Estimates for ideal, clean interfaces

compound	method	remark	ideal work of separation [J m⁻²]
orthorhombic TlI (010) grown on orthorhombic YAlO₃ (110)	estimated r2SCAN+rVV10	-	0.67
I4/mmm Hf3Te2(001) on Pnma Ba3GeO(010)	estimated r2SCAN+rVV10	this method failed a lab check: work of separation	0.68